Neural-network predictions for real and hypothetical materials:

ML-DFT (r2SCAN) gives Hf5Ge3 on GaAs(110) an interface energy of 0.47 J/m². ML-HSE06 + SOC predicts that InAs/CdS0.1875Se0.3125Te0.5 on GaSb(110) (remark: this method failed a lab check) has an electron barrier from the first layer into the second of 0.64 eV. ML-DFT (r2SCAN) predicts that monoclinic Bi₂Sr₂O₂Te₃ [C2/m, no. 12] has an electronic permittivity of 11.5. ML-r2SCAN+rVV10 predicts that bilayer Cu₂As₄S₃Cl₂ (remark: this method failed a lab check) has a work of separation of 0.351 J/m².